Machine-learning estimates, not calculations

crystal	space group	system	functional	result
monoclinic HfO2	P21/c	B on Hf's site next to interstitial Be	ML-HSE	binding energy of the complex ((B_Hf–Be_i)[-1] from B_Hf[-1] + Be_i[0], energy cost of separating the pair) 2.14 eV
4H-SiC	P63mc	B on Si's site next to K on Si's site	estimated HSE	binding energy of the complex ((B_Si–K_Si)[+1] from B_Si[0] + K_Si[+1], energy cost of separating the pair) 1.58 eV